Machine-learning estimates, not calculations

formula; space group; case; theory; remark; result
cubic indium monophosphide (InP); F-43m; W_i diffusion, zinc-blende, q=+1; ML-hybrid DFT (HSE06); -; migration barrier 1.17 eV
4H-carborundum; P63mc; arsenic–germanium defect pair (As_C–Ge_C); ML-predicted hybrid DFT (HSE06); shallow levels aren't counted; (2+/+) defect level above the top of the valence band 0.16 eV
rutile SnO2; P42/mnm; Si on O's site next to Zr on Sn's site; ML-predicted hybrid DFT (HSE06); -; complex binding energy for Si_O^•• + Zr_Sn^× → (Si_O–Zr_Sn)^•• (isolated defects minus complex) 0.43 eV
wurtzite zinc monoxide; -; zinc–hydrogen defect pair (Zn_O–H_i); ML-predicted hybrid DFT (HSE06); -; complex binding energy for Zn_O^•• + H_i^• → (Zn_O–H_i)^••• (isolated defects minus complex) -0.68 eV
zinc blende gallium monophosphide; -; titanium–hydrogen defect pair (Ti_Ga–H_i); estimated hybrid DFT (HSE06); shallow levels aren't counted; (+/0) defect level above the top of the valence band 0.81 eV
corundum (aluminum(III) oxide); -; zirconium–beryllium defect pair (Zr_Al–Be_i); estimated hybrid DFT (HSE06); -; complex binding energy for Zr_Al^• + Be_i^•• → (Zr_Al–Be_i)^••• (isolated defects minus complex) -0.75 eV
hexagonal gallium mononitride; -; molybdenum–hydrogen defect pair (Mo_Ga–H_i); ML-predicted hybrid DFT (HSE06); shallow levels aren't counted; (2+/+) defect level above the top of the valence band 1.71 eV
zinc blende boron nitride; -; hafnium–copper defect pair (Hf_B–Cu_i); surrogate hybrid DFT (HSE06); shallow levels aren't counted; (3+/2+) defect level above the top of the valence band 0.43 eV
C; Fd-3m; Se migration by the interstitial mechanism, diamond-cubic, charge +1; ML-predicted DFT (r2SCAN); -; migration barrier 4.2 eV
monoclinic zirconium(IV) oxide; P21/c; hafnium–indium defect pair (Hf_Zr–In_Zr); estimated hybrid DFT (HSE06); -; complex binding energy for neutral pair from neutral constituents (isolated defects minus complex) -0.02 eV
beta-trisilicon tetranitride; -; phosphorus–iron defect pair (P_Si–Fe_i); ML-predicted hybrid DFT (HSE06); shallow levels aren't counted; (-/2-) defect level above the top of the valence band 4.69 eV
ferroelectric orthorhombic hafnium(IV) oxide; -; barium–manganese defect pair (Ba_Hf–Mn_i); ML-hybrid DFT (HSE06); shallow levels aren't counted; (3-/4-) defect level below the bottom of the conduction band 0.21 eV
monoclinic hafnium zirconate (HfZrO4); Pc; titanium–tungsten defect pair (Ti_Hf–W_Hf), ordered alloy; ML-hybrid DFT (HSE06); -; complex binding energy for Ti_Hf^× + W_Hf^• → (Ti_Hf–W_Hf)^• (isolated defects minus complex) 0.16 eV
α-quartz germanium(IV) oxide; P3121; silicon–yttrium defect pair (Si_Ge–Y_Ge); ML-predicted hybrid DFT (HSE06); -; complex binding energy for Si_Ge^× + Y_Ge′ → (Si_Ge–Y_Ge)′ (isolated defects minus complex) 0.2 eV
cubic cadmium(II) telluride (CdTe); F-43m; Ti_i diffusion, zinc-blende, q=+4; ML-predicted hybrid DFT (HSE06); -; migration barrier 1.3 eV
wurtzite beryllium monoxide; -; vacancy–cobalt defect pair (V_Be–Co_i); ML-hybrid DFT (HSE06); shallow levels aren't counted; (+/0) defect level above the top of the valence band 1.95 eV